Machine-learning estimates for real and hypothetical materials (not first-principles results):

Crystal; Space group; Case; Method; Result
Zr5Sc6GeN3; Cmm2; (110) surface; ML-r2SCAN meta-GGA; adsorption energy of H by r2SCAN -1.3 eV
SrTh4Mg3ZnPb3 (001); P4mm, No. 99; -; ML-RPBE; adsorption energy of CO by RPBE -0.8 eV
ScMo5Ag6 (131); C2/m, No. 12; -; an ML model of the study of adsorption in HSE06 (starting from r2SCAN's structures); adsorption energy of H2O by HSE06 -0.8 eV
Zn2Al3 (01-11); P-3m1, No. 164; -; an ML model of the study of adsorption in HSE06+D4 (starting from r2SCAN's structures); adsorption energy of H by HSE06+D4 0.0 eV
ScTiPt6 (110); P4/mmm, No. 123; -; ML-r2SCAN meta-GGA; adsorption energy of H by r2SCAN -0.8 eV
LuRhGe2 (100); Immm, No. 71; -; ML-r2SCAN meta-GGA; adsorption energy of CO by r2SCAN -1.7 eV
Mg3ZnCu8Pb4Se16 (110); I-4, No. 82; -; ML-RPBE; adsorption energy of N by RPBE 1.8 eV
B2 GdZn (110); -; -; ML-RPBE; adsorption energy of CO by RPBE -1.2 eV
Nb2PdC (0001); P6_3/mmc, No. 194; -; an ML model of the study of adsorption in HSE06 (starting from r2SCAN's structures); adsorption energy of CO by HSE06 -2.5 eV
CePd2Ga3; P6/mmm; (11-22) surface; ML-RPBE; adsorption energy of CO by RPBE -0.9 eV
Hf2MoC3 (10-10); P6_3/mmc, No. 194; -; an ML model of the study of adsorption in HSE06+D4 (starting from r2SCAN's structures); adsorption energy of CO by HSE06+D4 -2.2 eV
MnNi6Y (001); P4/mmm, No. 123; -; ML-BEEF-vdW, on RPBE's structures; adsorption energy of S by BEEF-vdW -2.9 eV
Ta12Au4C9Bi6 (0001); P-31m, No. 162; -; ML-r2SCAN meta-GGA; adsorption energy of OH by r2SCAN 1.1 eV
Rh5Ta7; C2/m; (001) surface; an ML model of the study of adsorption in HSE06+D4 (starting from r2SCAN's structures); adsorption energy of F by HSE06+D4 -1.9 eV
LiSiAsS (0001); R3m, No. 160; -; an ML model of the study of adsorption in HSE06+D4 (starting from r2SCAN's structures); adsorption energy of H by HSE06+D4 0.9 eV
PdAlH6 (011); P-1, No. 2; -; ML-RPBE; adsorption energy of O by RPBE 0.9 eV
Pd2GaTe3 (10-10); P-3m1, No. 164; -; an ML model of the study of adsorption in HSE06+D4 (starting from r2SCAN's structures); adsorption energy of Cl by HSE06+D4 -0.4 eV
Rh3AlSi5 (11-2); C2/c, No. 15; -; ML-RPBE; adsorption energy of CO by RPBE -0.8 eV
In4SbTe3; I4/mmm; (100) surface; an ML model of the study of adsorption in HSE06+D4 (starting from r2SCAN+rVV10's structures); adsorption energy of H by HSE06+D4 0.3 eV
Mg9PtAu8Ti9; I-4m2; (100) surface; ML-RPBE; adsorption energy of S by RPBE -2.7 eV
Co8Zr27O24; R32; (01-12) surface; an ML model of the study of adsorption in HSE06+D4 (starting from r2SCAN's structures); adsorption energy of H by HSE06+D4 -1.2 eV
AlIn2Sb12Au6 (010); P2_12_12, No. 18; -; ML-RPBE; adsorption energy of COOH by RPBE -0.2 eV
NiIrGe (210); Pnma, No. 62; -; an ML model of the study of adsorption in HSE06 (starting from r2SCAN's structures); adsorption energy of H by HSE06 -0.8 eV
Mo2PtP2 (31-1); C2/m, No. 12; -; ML-r2SCAN meta-GGA; adsorption energy of H by r2SCAN -0.6 eV